rhombohedral LiErS$_2$ (R$\bar{3}$m, no. 166), Li monovacancy ($\mathrm{V_{Li}}$), in the growth that favours it most by ML-r²SCAN+rVV10 with HSE06 band edges (remark: further charges may be stable) → formation energy with Fermi level in mid gap 0.31 eV